Machine-learning estimates, not calculations

Ti(0001)–Al-terminated Ti2AlN(0001) (211 MAX type) interface by ML-predicted r2SCAN+rVV10 (remark: this method has passed no lab check, and failed one on pairs that react) -> reversible work per unit area to separate the interface into two free surfaces 3.92 J/m²
orthorhombic RuB2(001) with an α-Pt2Si(100) overlayer by ML-predicted r2SCAN+rVV10 -> work per unit area to separate the interface into two free surfaces 3.62 J/m²
monoclinic LaNbO4(22-1) with a rhombohedral TlErS2(0001) overlayer by ML-predicted r2SCAN+rVV10 -> work per unit area to separate the interface into two free surfaces 0.31 J/m²
orthorhombic CaTiO3(100) with a post-perovskite CaPtO3(110) overlayer by ML-predicted r2SCAN+rVV10 -> work per unit area to separate the interface into two free surfaces 3.25 J/m²